Learned estimates of DFT results for real and hypothetical materials (not simulated directly).

| crystal | space group | system | functional | remark | result |
|---|---|---|---|---|---|
| TeS | Pnma | phosphorus at the sulfur position (PS), under the most favorable growth conditions for the defect | ML-r2SCAN+rVV10 with HSE06 band edges | further charges may be stable | E_form (EF at midgap) 1.13 eV |
| Fm-3m Li2Te(111) on R-3 MgTiO3(0001) | - | - | ML-r2SCAN+rVV10 | this method failed a lab check | ideal work of separation 1.15 J m-2 |
| Y3Pt2Ga4 | C2/m | - | ML-r2SCAN | - | E_f -1.02 eV/atom |
| amorphous La–Si–O–N (27.4 at.% La, 14.1 at.% Si, 36.9 at.% O and 21.6 at.% N) | - | - | an ML model of a learned potential | - | ρ 5.38 g/cc |
| K(110) on Ni2B(101) (CuAl2 structure) | - | - | ML-r2SCAN+rVV10 | this method failed a lab check | ideal work of separation 1.37 J m-2 |
| PtCa2O4 | Pbam | neutral missing oxygen atom (VO), under oxygen-rich conditions | ML-r2SCAN+rVV10 | - | formation enthalpy 3.10 eV |
| W4Ta7NO28 | P-3m1 | - | ML-HSE06 | - | predicted electronic band gap 3.33 eV |
| MoCaS4 | C2/m | - | ML-r2SCAN | - | low-frequency dielectric constant 8.8 |
| SrZn2NF3 | P4/mmm | - | ML-r2SCAN, averaged at 300 K, over all directions | - | average hole effective mass 0.81 m₀ |
| VSiB2O6 | R-3 | - | ML-HSE06 | - | predicted electronic band gap 4.60 eV |
| SnS2 monolayer/Zn(10-10) interface | - | - | ML-r2SCAN+rVV10 | - | Wad (unrelaxed) 0.54 J m-2 |
| amorphous ZrO2/Sn3Re interface, with 7 O/nm² at the interface | - | - | ML-r2SCAN | a learned potential made the glass; this method failed a lab check | effective metal work function 4.58 eV |
| K3LiPu2O6 | C2/m | - | ML-r2SCAN | - | conduction-band effective mass 14.9 m₀ |
| Al3AsS6 | Cmc21 | - | ML-r2SCAN+rVV10 | - | effective hole mass 2.04 m₀ |
| Nb5TeOs2 | P-4m2 | (112) slab | ML-r2SCAN | - | γ_surf 2.22 J m-2 |
| amorphous Y31.1P6.4O62.5 | - | - | ML-r2SCAN | a learned potential made the glass | static relative permittivity εr 15.8 |
| R-3 CrCl3(0001) on P3_121 GaPO4(0001) | - | - | ML-r2SCAN+rVV10 | this method failed a lab check | ideal work of separation 0.33 J m-2 |
| Ga2Sr3Te4Se3 | P-1 | - | ML-r2SCAN | - | lattice contribution to the thermal conductivity at 300 K (directional average, single isotope per element, r2SCAN + BTE) 0.80 W/m-K |
| Fe2Co3Lu | P6/mmm | (11-20) slab | ML-PBEsol | - | γ_surf 2.47 J m-2 |
| Ni5GdP4 | P1 | (101) slab | ML-r2SCAN | - | work function φ 4.49 eV |
| BaPd2Si4 | I4/mmm | - | ML-r2SCAN | - | electron-phonon resistivity at 300 K 33.8 μΩ cm |
| Ba2InGaO5 | Cmc21 | Mg on Ga's site | ML-r2SCAN with HSE06 band edges | further charges may be stable | (0/-) thermodynamic transition level above the valence band edge 1.04 eV |
| amorphous Si25.8Ta6.5O67.7 | - | - | ML-r2SCAN+rVV10 | a learned potential made the glass | ρ 3.31 g/cc |
| BeSiP2 | I-42d | - | ML-r2SCAN | - | modulus of elasticity in shear 77 GPa |